{"formula": "Al0.4375Ga0.5625N/In0.125Al0.75Ga0.125N on GaN(0001)", "xc": "ML-HSE06 + spin-orbit coupling", "remark": "this method failed a lab check", "CBO (In0.125Al0.75Ga0.125N − Al0.4375Ga0.5625N) [eV]": -0.03}
{"formula": "Zn0.1875Mg0.8125Se/GaAs on GaAs(001)", "xc": "ML-HSE06 + spin-orbit coupling", "remark": "this method failed a lab check", "CBO (GaAs − Zn0.1875Mg0.8125Se) [eV]": -0.32}
{"formula": "Al0.5Ga0.5As0.3125P0.6875/In0.125Ga0.875As on GaAs(001)", "xc": "ML-HSE06 + spin-orbit coupling", "remark": "this method failed a lab check", "CBO (In0.125Ga0.875As − Al0.5Ga0.5As0.3125P0.6875) [eV]": -0.18}
{"formula": "AlSb0.8125As0.1875/AlSb0.375As0.625 heterojunction, pseudomorphic on Hg0.25Mg0.75Se(110)", "xc": "ML-HSE06 + spin-orbit coupling", "remark": "this method failed a lab check", "CBO (AlAs0.625Sb0.375 − AlAs0.1875Sb0.8125) [eV]": -0.07}
{"formula": "Al0.3125In0.6875P/Mg0.4375Cd0.5625S heterojunction, pseudomorphic on Zn0.625Cd0.375Se(001)", "xc": "ML-HSE06 + spin-orbit coupling", "remark": "this method failed a lab check", "CBO (Cd0.5625Mg0.4375S − In0.6875Al0.3125P) [eV]": -0.32}
{"formula": "GaP/Ga0.8125Al0.1875As heterojunction, pseudomorphic on GaAs(001)", "xc": "ML-HSE06 + spin-orbit coupling", "remark": "this method failed a lab check", "CBO (Al0.1875Ga0.8125As − GaP) [eV]": 0.11}
{"formula": "In0.0625Al0.4375Ga0.5As0.6875Sb0.3125/InP heterojunction, pseudomorphic on InAs0.25P0.75(001)", "xc": "ML-HSE06 + spin-orbit coupling", "remark": "this method failed a lab check", "CBO (InP − In0.0625Al0.4375Ga0.5As0.6875Sb0.3125) [eV]": -0.39}
{"formula": "In0.1875Ga0.8125As0.1875P0.8125/Al0.125Ga0.875As0.9375P0.0625 heterojunction, pseudomorphic on GaAs(001)", "xc": "ML-HSE06 + spin-orbit coupling", "remark": "this method failed a lab check", "CBO (Al0.125Ga0.875As0.9375P0.0625 − In0.1875Ga0.8125As0.1875P0.8125) [eV]": -0.13}
{"formula": "Zn0.4375Mg0.5625Se0.3125Te0.6875/InAs0.125P0.875 on GaAs(001)", "xc": "ML-HSE06 + spin-orbit coupling", "remark": "this method failed a lab check", "CBO (InAs0.125P0.875 − Zn0.4375Mg0.5625Se0.3125Te0.6875) [eV]": -0.64}
{"formula": "Ge0.40625Si0.59375/Al0.5Ga0.5As0.5P0.4375Sb0.0625 heterojunction, pseudomorphic on Si0.5Ge0.5(001)", "xc": "ML-HSE06 + spin-orbit coupling", "remark": "this method failed a lab check", "CBO (Al0.5Ga0.5As0.5P0.4375Sb0.0625 − Si0.59375Ge0.40625) [eV]": 0.25}
{"formula": "In0.1875Al0.5Ga0.3125As/GaAs heterojunction, pseudomorphic on InP(110)", "xc": "ML-HSE06 + spin-orbit coupling", "remark": "this method failed a lab check", "CBO (GaAs − In0.1875Al0.5Ga0.3125As) [eV]": -0.42}
{"formula": "Ga0.3125Al0.6875As/Ge heterojunction, pseudomorphic on GaP(001)", "xc": "ML-HSE06 + spin-orbit coupling", "remark": "this method failed a lab check", "CBO (Ge − Al0.6875Ga0.3125As) [eV]": 0.12}
{"formula": "Cd0.625Zn0.375Se/InP0.9375As0.0625 heterojunction, pseudomorphic on GaSb(001)", "xc": "ML-HSE06 + spin-orbit coupling", "remark": "this method failed a lab check", "CBO (InAs0.0625P0.9375 − Zn0.375Cd0.625Se) [eV]": -0.02}
{"formula": "InP0.375As0.625/In0.3125Al0.6875As0.5Sb0.5 heterojunction, pseudomorphic on GaSb(001)", "xc": "ML-HSE06 + spin-orbit coupling", "remark": "this method failed a lab check", "CBO (In0.3125Al0.6875As0.5Sb0.5 − InAs0.625P0.375) [eV]": 0.94}
{"formula": "GaSb0.6875As0.3125/InP0.75As0.25 heterojunction, pseudomorphic on In0.625Ga0.375As(001)", "xc": "ML-HSE06 + spin-orbit coupling", "remark": "this method failed a lab check", "CBO (InAs0.25P0.75 − GaAs0.3125Sb0.6875) [eV]": -0.34}
{"formula": "Ga0.3125In0.6875As/In0.5Al0.4375Ga0.0625As heterojunction, pseudomorphic on GaP(001)", "xc": "ML-HSE06 + spin-orbit coupling", "remark": "this method failed a lab check", "CBO (In0.5Al0.4375Ga0.0625As − In0.6875Ga0.3125As) [eV]": 0.36}
{"formula": "GaP0.5As0.5/In0.5Al0.25Ga0.25P heterojunction, pseudomorphic on GaAs(001)", "xc": "ML-HSE06 + spin-orbit coupling", "remark": "this method failed a lab check", "CBO (In0.5Al0.25Ga0.25P − GaAs0.5P0.5) [eV]": 0.02}
{"formula": "AlAs/Al0.6875Ga0.3125As0.1875P0.8125 on InP(001)", "xc": "ML-HSE06 + spin-orbit coupling", "remark": "this method failed a lab check", "CBO (Al0.6875Ga0.3125As0.1875P0.8125 − AlAs) [eV]": -0.22}
{"formula": "Al0.5In0.5As/In0.5Al0.5As0.125P0.875 heterojunction, pseudomorphic on InP(001)", "xc": "ML-HSE06 + spin-orbit coupling", "remark": "this method failed a lab check", "CBO (In0.5Al0.5As0.125P0.875 − In0.5Al0.5As) [eV]": 0.14}
{"formula": "In0.1875Ga0.8125As0.9375P0.0625/GaAs on GaAs(001)", "xc": "ML-HSE06 + spin-orbit coupling", "remark": "this method failed a lab check", "CBO (GaAs − In0.1875Ga0.8125As0.9375P0.0625) [eV]": 0.16}
{"formula": "GaP0.625As0.375/GaP0.4375As0.5625 heterojunction, pseudomorphic on GaAs(001)", "xc": "ML-HSE06 + spin-orbit coupling", "remark": "this method failed a lab check", "CBO (GaAs0.5625P0.4375 − GaAs0.375P0.625) [eV]": 0.04}
{"formula": "CdS/AlAs0.6875P0.3125 on GaAs(001)", "xc": "ML-HSE06 + spin-orbit coupling", "remark": "this method failed a lab check", "CBO (AlAs0.6875P0.3125 − CdS) [eV]": 0.75}
{"formula": "Al0.625Ga0.375P/AlP on GaAs0.625Sb0.375(110)", "xc": "ML-HSE06 + spin-orbit coupling", "remark": "this method failed a lab check", "CBO (AlP − Al0.625Ga0.375P) [eV]": -0.06}
{"formula": "Al0.75Ga0.25Sb/AlAs0.1875Sb0.8125 on GaSb(001)", "xc": "ML-HSE06 + spin-orbit coupling", "remark": "this method failed a lab check", "CBO (AlAs0.1875Sb0.8125 − Al0.75Ga0.25Sb) [eV]": -0.12}
{"formula": "GaSb0.375As0.625/Al0.8125Ga0.1875As0.4375Sb0.5625 heterojunction, pseudomorphic on GaAs(001)", "xc": "ML-HSE06 + spin-orbit coupling", "remark": "this method failed a lab check", "CBO (Al0.8125Ga0.1875As0.4375Sb0.5625 − GaAs0.625Sb0.375) [eV]": -0.03}
{"formula": "ZnTe0.5Se0.5/Zn0.875Mg0.125S0.375Te0.625 heterojunction, pseudomorphic on GaP(001)", "xc": "ML-HSE06 + spin-orbit coupling", "remark": "this method failed a lab check", "CBO (Zn0.875Mg0.125S0.375Te0.625 − ZnSe0.5Te0.5) [eV]": -0.08}
{"formula": "GaSb0.75As0.25/InP0.1875As0.8125 heterojunction, pseudomorphic on GaSb(001)", "xc": "ML-HSE06 + spin-orbit coupling", "remark": "this method failed a lab check", "CBO (InAs0.8125P0.1875 − GaAs0.25Sb0.75) [eV]": -0.49}
{"formula": "GaSb/InP0.5As0.5 heterojunction, pseudomorphic on InAs0.875P0.125(001)", "xc": "ML-HSE06 + spin-orbit coupling", "remark": "this method failed a lab check", "CBO (InAs0.5P0.5 − GaSb) [eV]": -0.70}
{"formula": "Sn0.125Si0.875/Sn0.03125Si0.96875 heterojunction, pseudomorphic on Si(001)", "xc": "ML-HSE06 + spin-orbit coupling", "remark": "this method failed a lab check", "CBO (Si0.96875Sn0.03125 − Si0.875Sn0.125) [eV]": 0.02}
{"formula": "InAs/In0.4375Ga0.5625As0.0625Sb0.9375 heterojunction, pseudomorphic on Al0.125Ga0.875Sb(110)", "xc": "ML-HSE06 + spin-orbit coupling", "remark": "this method failed a lab check", "CBO (In0.4375Ga0.5625As0.0625Sb0.9375 − InAs) [eV]": 0.82}
{"formula": "Al0.375In0.625P/Al0.5625In0.4375As heterojunction, pseudomorphic on GaAs(001)", "xc": "ML-HSE06 + spin-orbit coupling", "remark": "this method failed a lab check", "CBO (In0.4375Al0.5625As − In0.625Al0.375P) [eV]": -0.10}
{"formula": "In0.0625Ga0.9375As0.875Sb0.125/AlP heterojunction, pseudomorphic on GaAs(001)", "xc": "ML-HSE06 + spin-orbit coupling", "remark": "this method failed a lab check", "CBO (AlP − In0.0625Ga0.9375As0.875Sb0.125) [eV]": -0.25}